Task: estimate the ML-r²SCAN+rVV10 with HSE06 band edges result for a F atom occupying a Te lattice site in BaHgSnTe$_{4}$ (No. 40) (at the chemical potential limit most favorable to the defect) (remark: further charges may be stable).
Answer: defect formation energy with E$_{F}$ halfway between the VBM and CBM 1.38 eV

Q: What does ML-r²SCAN+rVV10 give for amorphous Ga62Hf38 oxide (remark: a learned potential made the glass)?
A: The density is 6.98 g/cm³.